Source of all values: a machine-learned model estimating the named method's output, not calculations or measurements. Some random noise has been added.

In this work, the pair binding energy (positive = bound) for neutral pair from neutral constituents for the V(Al)-Ni(Al) associate in alpha-Al2O3 at the ML-hybrid DFT (HSE06) level is 1.48 eV.
Going by ML-hybrid DFT (HSE06), the E_bind (neutral defects, energy released on pairing) for a substitutional palladium impurity at the indium site paired with a substitutional silicon impurity at the phosphorus site (Pd_{In}–Si_{P}) in InP (indium phosphide) should be 0.79 eV.
In ML-hybrid DFT (HSE06), the pairwise binding energy associated with the nearest-neighbour configuration of the Zn_W substitutional defect and the O-on-S substitution in monolayer WS₂ (remark: all defects neutral) is 0.7 eV.
System: interstitial H next to interstitial Ru in zinc-blende GaSb (F-43m); functional: ML-hybrid DFT (HSE06); pairing energy (energy cost of separating the pair) for neutral pair from neutral constituents: 1.59 eV.
We report the ML-hybrid DFT (HSE06) neutral-pair binding energy (positive when the pair is more stable than its separate neutral parts) for a single Au adatom as a nearest neighbour of an added Ti atom on top of the layer in monolayer WSe₂ as 2.95 eV.
